Provenance: each value below was estimated by a machine-learned model emulating the named method, and none was calculated or measured. Some random noise has been added.

According to ML-estimated DFT-HSE06, the binding energy (positive if they attract) (between neutral defects) for the palladium-bismuth pair (Pdᵢ–Bi_O) in anatase (TiO₂) equals 2.99 eV.
The ML-estimated DFT-HSE06 binding energy of the complex for neutral defects (positive = bound) for the Sb_As-Cl_As complex in CuAu-I ordered In0.5Ga0.5As (No. 115, an ordered alloy) is 0.2 eV.
According to ML-estimated DFT-HSE06, the binding energy (positive if they attract) (between neutral defects) for the Zn–Au complex (ZnAl–AuAl) in zinc-blende aluminum arsenide (F-43m, cubic) equals 0.3 eV.
At the ML-estimated DFT-HSE06 level, the binding energy (positive if they attract) (between neutral defects) for a complex of a Bi substitutional on B and a Nb substitutional on B (Bi_B–Nb_B) in h-BN (P63/mmc) is 2.3 eV.
We report the ML-estimated DFT-HSE06 binding energy (positive if they attract) (between neutral defects) for Cl on C's site next to O on C's site in C (Fd-3m) as about 6.7 eV.
Within ML-estimated DFT-HSE06, the pairing energy (neutral pair from neutral constituents, energy released on pairing) for the H_i–Co_Zr complex in monoclinic zirconium dioxide (P2_1/c) comes to about 4.9 eV.
For a hydrogen-for-antimony substitution complexed with a lanthanum-for-gallium substitution in gallium antimonide-I, the binding energy (positive if they attract) (between neutral defects) at the ML-estimated DFT-HSE06 level of theory is 2.4 eV.
System: a silicon-site vacancy next to a rhenium atom occupying a silicon lattice site in zinc-blende silicon carbide; functional: ML-estimated DFT-HSE06; E_bind for neutral pair from neutral constituents (positive = bound): about 1.5 eV.
As for an interstitial niobium atom paired with a substitutional selenium impurity at the carbon site in 4H-CSi, the binding energy for neutral pair from neutral constituents (> 0 is attractive) with ML-estimated DFT-HSE06 comes out at 0.4 eV.
With the ML-estimated DFT-HSE06 functional, the binding energy (positive if they attract) (between neutral defects) for interstitial F next to interstitial Ni in zinc-blende GaSb (F-43m) works out to about 0.75 eV.
The short answer is that the ML-estimated DFT-HSE06 binding energy E_b (> 0 is attractive) for neutral defects for the (F_N–B_i) defect complex in zinc-blende boron nitride is 1.0 eV.
The ML-estimated DFT-HSE06 functional places the binding energy (positive if they attract) (between neutral defects) for Ge on Al's site next to Zn on Al's site in α-Al2O3 (R-3c) at 6.5 eV.
In the ML-estimated DFT-HSE06 description of the Se-S pair (Se_O–S_O) in baddeleyite (zirconium dioxide), the binding energy (positive if they attract) (between neutral defects) is 0.2 eV.
Density functional theory with ML-estimated DFT-HSE06 puts the complex binding energy (sum of the two neutral formation energies minus that of the neutral pair) for an added oxygen atom on top of the layer with substitutional iron on the W site as its nearest neighbour in monolayer WS₂ at 1.3 eV.
For a pair made of a substitutional carbon impurity at the nitrogen site and interstitial scandium in c-BN, the ML-estimated DFT-HSE06 E_b (positive if bound) for neutral defects is 4.9 eV.
Evaluating the pair binding energy for neutral defects (energy cost of separating the pair) for the Na$_{Zr}$–V$_{Zr}$ pair in monoclinic ZrO$_2$ (P2$_1$/c) with ML-estimated DFT-HSE06 gives about 1.2 eV.
With ML-estimated DFT-HSE06, the binding energy Eb for neutral defects (isolated defects minus complex) for Co_{B}-Si_{B} in zinc-blende boron arsenide is 0.7 eV.
